Estimates, from a fitted model

For each compound: ML-estimated elastic constant C11 [GPa]; ML-estimated formation enthalpy [eV/at.]
NdRhNi3B: 254 -0.49
Ba3Al2Ge3O12: 147 -2.87
Cs0.95Na0.05CaF3: 98 -3.75
Ta2MgPb3O9 (Pm-3m, No. 221): 175 -2.37
InN2: 285 0.32
Im-3m Zr0.8W0.2: 144 -0.02
Mo5P3: 381 -0.53
Li2Sc2CdTe5: 66 -1.16
TaRhIr: 443 -0.63
La2Zr0.9Ce1.1O7 (Fd-3m, No. 227): 257 -3.83
ZrBr2.4395Cl0.4305: 34.4 -1.71
SeIr3: 347 0.08
SrAu4: 125 -0.43
P3Pt7: 259 -0.42
Ni0.78Cr0.22: 273 0.00
OS: 17.7 -0.85
LaGe3: 107 -0.58
La1.66Sr0.34CuO4: 243 -2.85
KCaF3: 111 -3.74
CsPdF3: 82 -2.21
Ti0.73V0.27: 142 0.00
Ga0.92In0.08Sb: 84 -0.20
Al2Fe: 262 -0.30
Cu0.61Au0.39: 187 -0.06